{"compound": "Pm-3m BaZrO3(110) on P-4m2 Ga2AsP(001) [zincblende (100)], fit 4", "method": "ML-r2SCAN+rVV10 with HSE06 band edges", "VBM of the film relative to the substrate [eV]": -3.32}
{"compound": "SrCu₂O₂(100)/rhombohedral LaAlO₃(011̄2) heterojunction", "method": "ML-r2SCAN+rVV10 with HSE06 band edges", "VBM of the film relative to the substrate [eV]": 1.14}
{"compound": "BAs(111)B/SnO₂(100) heterojunction", "method": "ML-r2SCAN+rVV10 with HSE06 band edges", "VBM of the film relative to the substrate [eV]": 3.28}
{"compound": "SrZn₂As₂(0001)/PbZrO₃(001) heterojunction", "method": "ML-r2SCAN+rVV10 with HSE06 band edges", "VBM of the film relative to the substrate [eV]": 2.35}
{"compound": "Sc₂Si₂O₇(110)/SnSb₂Te₄(0001) heterojunction", "method": "ML-r2SCAN+rVV10 with HSE06 band edges", "VBM of the film relative to the substrate [eV]": -3.69}
{"compound": "KMnF₃(100)/RuS₂(100) heterojunction", "method": "ML-r2SCAN+rVV10 with HSE06 band edges", "VBM of the film relative to the substrate [eV]": -0.24}
{"compound": "P3121 Te(10-10) on P63mc GaN(11-20)", "method": "ML-r2SCAN+rVV10 with HSE06 band edges", "VBM of the film relative to the substrate [eV]": 1.61}
{"compound": "R-3m RbTbS2(0001) on R-3m MgAl2Se4(0001)", "method": "ML-r2SCAN+rVV10 with HSE06 band edges", "remark": "4f levels left out", "VBM of the film relative to the substrate [eV]": 1.71}